Estimates, from a fitted model

ML-estimated formation enthalpy [eV atom⁻¹]
CdIn2 (I4/mmm), -0.04
Nd3GeO6Cl, -3.23
IYb2, -1.09
Eu2Ca, -0.11
Co0.97Ni0.03S0.89, -0.51
Co2MnBi (Fm-3m), 0.01
Ag2SnF6, -2.00
PbClBr, -1.12
Dy2Pb2O7, -2.34
NaEuF4, -3.81
K2LiLaCl6, -2.44
CoReGe (Pnma), -0.09
double perovskite Ca3TeO6, -2.72
BaPtF6, -2.61
Ca9Sn3N2, -0.88
HfO, -2.80
BiPt3 (P63/mmc), -0.13
SrCuAs2O7, -1.82
DyNi2Ge2, -0.69
Ag4MoO5, -0.92
EuSi5, -0.27
Ag6HgSe4, -0.16
Rb6Li10Mo4IrO22, -2.09
CuH2, 0.13
MgZrF6, -3.97
CaAlSiClO4, -3.24
Rb6TmAlSb4, -0.64
GaH3, 0.17
Ni2TaSi, -0.54
K6Ta2Se5, -1.14
SiO4, -1.62
NaC8, 0.04